Calculated results with some random noise added

Within approximate DFT-HSE06, C on O's site next to Mg on Zr's site in monoclinic ZrO2 (P21/c) is found to have a binding energy (positive if they attract) (C_O(+2) + Mg_Zr(-2) → C_O–Mg_Zr(0)) of 1.44 eV. Within approximate DFT-HSE06, the Ba$_{Hf}$–Zr$_{Hf}$ pair in monoclinic hafnium oxide (#14) (remark: the host may rearrange around Ba_Hf–Zr_Hf(0); the host may rearrange around Ba_Hf(0)) is found to have a binding energy (positive if they attract) (between neutral defects) of -0.06 eV.